Machine-learning estimates, not calculations

## monoclinic HfO2, N interstitial beside Ag on the Hf site
ML-estimated HSE06 results
binding energy of the complex formed via Ag_Hf(-3) + N_i(-1) → Ag_Hf–N_i(-4): -0.21 eV